# Learned estimates of DFT results for known or invented materials

When CaMg3Si4O12 in C2 is calculated with ML-r2SCAN, the E$_{f}$ is -3.11 eV per atom. We ran ML-RPBE on the (10-10) Ga$_{3}$Ru$_{2}$Sr surface in No. 191 and found that its RPBE adsorption energy of HCOO is -2.44 eV. We ran ML-HSE06 on trineptunium octoxide (Np$_{3}$O$_{8}$) in No. 65 and found that its predicted VBM–CBM gap is 2.26 eV. We ran ML-r²SCAN+rVV10 on Ga$_{8}$H$_{10}$N$_{4}$O$_{4}$ in No. 2 and found that its electron effective mass is 0.62 m_0. We ran ML-RPBE on the (21-30) surface of Ta5Sn3N in P63/mcm and found that its RPBE adsorption energy of HCOO is -2.33 eV. When 1L HfS$_{2}$ on a Rh(111) electrode is calculated with ML-r²SCAN+rVV10, the unrelaxed W$_{sep}$ is 1.64 J m-2. We ran ML-HSE06 on K$_{2}$SeBr$_{4}$ in No. 123 and found that its high-frequency dielectric constant ε$_{∞}$ is 3.31. We ran an ML model of a dielectric-dependent hybrid + SOC on Ba0.5Pb0.5HfO3/PbSnO3 on Ba0.5Pb0.5TiO3(001) (remark: this method failed a lab check) and found that its conduction band offset ΔE$_{c}$ (positive if lower in Ba$_{0.5}$Pb$_{0.5}$HfO$_{3}$) is -0.90 eV. When O vacancy (V$_\text{O}$) diffusion in WNiCa$_{2}$O$_{6}$ in No. 14 (ion charge: -2, path: the easiest) is calculated with ML-r²SCAN on a learned potential's paths, the migration barrier is 1.38 eV. We ran ML-HSE06 on NbPaCeO$_{7}$ in No. 157 and found that its predicted VBM–CBM gap is 3.35 eV. When MoGa$_{13}$N$_{4}$ in No. 166 is calculated with ML-r2SCAN (remark: without LO-TO splitting), the maximum zone-center phonon frequency (no LO-TO splitting) is 579 cm⁻¹. When amorphous Se$_{0.6}$Ga$_{0.23}$Ge$_{0.17}$ is calculated with ML-r²SCAN+rVV10 (remark: a learned potential made the glass), the density ρ is 4.63 g/cm3. We ran ML-HSE06 + SOC on InGaAs (43.75% In)/InAlAs (56.25% In) on a (110) GaSb substrate (remark: this method failed a lab check) and found that its conduction band offset ΔE$_{c}$ (positive if lower in In$_{0.4375}$Ga$_{0.5625}$As) is 0.48 eV. We ran ML-r²SCAN with HSE06's shift on amorphous Se$_{0.61}$Sb$_{0.33}$Te$_{0.06}$ (remark: a learned potential made the glass; this method failed a lab check) and found that its predicted E$_{g}$ (Tauc) is 1.15 eV. We ran ML-HSE06 on the (010) VLi$_{2}$O$_{3}$ surface in No. 15 (from the bulk band edges) and found that its ionisation energy is 5.20 eV. We ran ML-HSE06 + SOC on Al0.375Ga0.625P0.5Sb0.5/In0.6875Ga0.3125As on InP(110) (remark: this method failed a lab check) and found that its conduction band offset ΔE$_{c}$ (positive if lower in Al$_{0.375}$Ga$_{0.625}$P$_{0.5}$Sb$_{0.5}$) is -0.90 eV. We ran ML-HSE06 + SOC on GaAs/AlGaAs (43.75% Al) on a (001) InP substrate (remark: this method failed a lab check) and found that its conduction band offset ΔE$_{c}$ (positive if lower in GaAs) is 0.41 eV. We ran ML-r2SCAN on AgThPO in No. 129 (remark: without LO-TO splitting) and found that its maximum zone-center phonon frequency (no LO-TO splitting) is 456 cm⁻¹. We ran ML-r²SCAN+rVV10 on rhombohedral LaAlO$_{3}$(0001) with a hexagonal SrPd$_{5}$(10-10) overlayer (remark: this method failed a lab check) and found that its separation work is 1.38 J m-2. When Ge$_{3}$S$_{5}$ in No. 12 is calculated with ML-HSE06, the high-frequency dielectric constant ε$_{∞}$ is 5.12. We ran ML-HSE06 on H$_\text{i}$ in Ba$_{8}$P$_{5}$At in No. 82 (remark: further charges may be stable) and found that its transition level ε(1+/0) measured from the VBM is 1.16 eV. We ran ML-r2SCAN on amorphous Fe$_{0.56}$Ta$_{0.44}$ (remark: a learned potential made the glass) and found that its density ρ is 12.85 g/cm3. We ran ML-r²SCAN+U on La3NdCu2Ge2O12 in P21/m (remark: 4f levels left out) and found that its predicted VBM–CBM gap is 2.07 eV. When cubic Ge(100) on top of orthorhombic Ag$_{5}$SbS$_{4}$(010) is calculated with ML-r²SCAN+rVV10 with HSE06 band edges, the valence band offset ΔE$_{v}$ (positive if lower in Ag$_{5}$SbS$_{4}$) is 0.87 eV.